Q: What does ML-r²SCAN give for a Nb3Au2/InGaAs2(001) Schottky contact?
A: The interfacial energy γ is 0.4 J m⁻².

Q: What does ML-r²SCAN give for a PdCoO2/H-terminated diamond(001) Schottky contact?
A: The interfacial energy γ is 0.0 J m⁻².

Task: estimate the ML-r²SCAN result for a ScPd2Ga/Si(110) Schottky contact, with Cl segregation.
Answer: interfacial energy γ 0.2 J m⁻²

Task: estimate the ML-r²SCAN result for a ScB12/Ge(001) Schottky contact.
Answer: interfacial energy γ 1.5 J m⁻²

Q: What does ML-r²SCAN give for LaB6 on diamond(001)?
A: The interfacial energy γ is 4.2 J m⁻².

Task: estimate the ML-r²SCAN result for a HfW2/InAlAs2(110) Schottky contact.
Answer: interfacial energy γ 0.8 J m⁻²

Task: estimate the ML-r²SCAN result for a RhSn2/CdTe(110) Schottky contact.
Answer: interfacial energy γ 0.8 J m⁻²

Task: estimate the ML-r²SCAN result for a TiB/Cd2SeTe(001) Schottky contact.
Answer: interfacial energy γ 0.9 J m⁻²

Task: estimate the ML-r²SCAN result for a ZrB2/Si(001) Schottky contact.
Answer: interfacial energy γ 2.0 J m⁻²

Task: estimate the ML-r²SCAN result for a PdGa5/Ge(001) Schottky contact.
Answer: interfacial energy γ 0.5 J m⁻²

Task: estimate the ML-r²SCAN result for NiB on H-terminated diamond(110).
Answer: interfacial energy γ 1.0 J m⁻²

Q: What does ML-r²SCAN give for an ErSi/GaN(10-10) Schottky contact?
A: The interfacial energy γ is 0.8 J m⁻².

Q: What does ML-r²SCAN give for a Nb2Se3/CdTe(110) Schottky contact?
A: The interfacial energy γ is 0.6 J m⁻².

Task: estimate the ML-r²SCAN result for Zr5Si3 on c-BN(001).
Answer: interfacial energy γ 3.4 J m⁻²

Q: What does ML-r²SCAN give for a TaB2/ZnTe(110) Schottky contact?
A: The interfacial energy γ is 1.4 J m⁻².

Q: What does ML-r²SCAN give for TiY4 on 4H-SiC(000-1)?
A: The interfacial energy γ is 0.5 J m⁻².

Task: estimate the ML-r²SCAN result for NiGa on AlGaN2(10-10).
Answer: interfacial energy γ 1.6 J m⁻²

Q: What does ML-r²SCAN give for a ZrRuSi/CdTe(001) Schottky contact?
A: The interfacial energy γ is 0.7 J m⁻².

Q: What does ML-r²SCAN give for a Bi/ZnS(001) Schottky contact?
A: The interfacial energy γ is 0.8 J m⁻².

Q: What does ML-r²SCAN give for a VNi2Ga/ZnO(000-1) Schottky contact?
A: The interfacial energy γ is 0.0 J m⁻².

Q: What does ML-r²SCAN give for a Cu3Se2/GaAs(110) Schottky contact?
A: The interfacial energy γ is 0.5 J m⁻².

Q: What does ML-r²SCAN give for a NiGe/GaAs(001) Schottky contact?
A: The interfacial energy γ is 1.2 J m⁻².

Task: estimate the ML-r²SCAN result for a RuB2/AlGaN2(10-10) Schottky contact.
Answer: interfacial energy γ 1.9 J m⁻²

Task: estimate the ML-r²SCAN result for a SrVO3/4H-SiC(0001) Schottky contact.
Answer: interfacial energy γ -1.9 J m⁻²